Estimates for ideal, clean interfaces

Compound & Method & Remark & Work of separation [J/m2] \\
\hline
Sr$_2$Ru$_3$O$_{10}$(10$\bar{1}$) (C2/m) grown on PaAs(100) (Fm$\bar{3}$m) & ML-r2SCAN+rVV10 & - & 4.99 \\
C(111) (Fd$\bar{3}$m) grown on K$_2$S(111) (Fm$\bar{3}$m) & ML-r2SCAN+rVV10 & - & 0.68 \\
As(0001) (R$\bar{3}$m) grown on La$_2$SiO$_5$(010) (P2$_1$/c) & ML-r2SCAN+rVV10 & this method failed a lab check: work of separation & 0.38 \\
Pt$_3$Ge$_2$(100) (Pnma) grown on Al(111) (Fm$\bar{3}$m) & ML-r2SCAN+rVV10 & - & 3.56 \\
SrTiO$_3$(100) (Pm$\bar{3}$m) grown on BaTe(100) (Fm$\bar{3}$m) & ML-r2SCAN+rVV10 & - & 0.67 \\
In$_2$Si$_2$O$_7$(110) (C2/m) grown on YOF(01$\bar{1}$2) (R$\bar{3}$m) & ML-r2SCAN+rVV10 & - & 1.43 \\
Cmcm BaPdS2(010) on I41/a BaWO4(101) & ML-r2SCAN+rVV10 & - & 0.93 \\
quartz-type SiO$_2$(0001)/Sc(0001) interface & ML-r2SCAN+rVV10 & this method failed a lab check: a work of adhesion's change between two substrates & 0.39 \\
LaNi$_2$(110) (Fd$\bar{3}$m) grown on Ta$_5$N$_6$(10$\bar{1}$0) (P6$_3$/mcm) & ML-r2SCAN+rVV10 & - & 3.28 \\
Pbcn W2C(010) on P6/mmm LaZn5(0001) & ML-r2SCAN+rVV10 & - & 3.37 \\
FeNi(100) (P4/mmm) grown on HfSi(210) (Pnma) & ML-r2SCAN+rVV10 & - & 3.36 \\
Gd$_2$BiO$_2$(101) (I4/mmm) grown on GeSb$_2$Te$_4$(0001) (R$\bar{3}$m) & ML-r2SCAN+rVV10 & this method failed a lab check: work of separation & 0.56 \\